Machine-learning estimates, not calculations

Q: What does ML-predicted r2SCAN+rVV10 give for R-3m As(0001) on F-43m AlP(111)B (remark: this method failed a lab check: work of separation)?
A: The work of separation is 0.4 J/m².

Q: What does ML-predicted r2SCAN+rVV10 give for Fm-3m Co2MnSi(110) on I-42d ZnCN2(110) (remark: this method failed a lab check: work of separation)?
A: The work of separation is 0.9 J/m².

Q: What does ML-predicted r2SCAN+rVV10 give for Ru2Si(001) on VB2(10-11)?
A: The work of separation is 3.5 J/m².

Q: What does ML-predicted r2SCAN+rVV10 give for NbC(100) on SnO2(110) (remark: this method failed a lab check: work of separation)?
A: The work of separation is 1.2 J/m².

Task: estimate the ML-predicted r2SCAN+rVV10 result for Pt(110) on LaTaO4(001) (remark: this method failed a lab check: work of separation).
Answer: work of separation 1.4 J/m²

Q: What does ML-predicted r2SCAN+rVV10 give for LaGa2(10-12) on CoSi(100)?
A: The work of separation is 2.7 J/m².